Estimated by a model fitted to DFT

formula	case	theory	migration barrier [eV]
zinc-blende AlAs	Zr_i in the +1 charge state	ML-estimated r2SCAN	2.16